Surrogate-model predictions

Formula & Symmetry & System & Theory & Remark & Result \\
\hline
α-GaN & - & manganese replacing a gallium atom beside a chlorine atom occupying a nitrogen site & estimated HSE06 & - & E_B (neutral) 2.79 eV \\
HfO2 & Pca21 & complex of Hf at a site normally held by O and one Cd atom in place of a host Hf atom at nearest-neighbour separation & ML-estimated HSE06 & - & binding energy (positive if they attract) (between neutral defects) 7.44 eV \\
4H-SiC & - & As on Si's site next to Lu on C's site & surrogate HSE06 & shallow levels aren't counted & transition level above valence band (+2/+1) 1.01 eV \\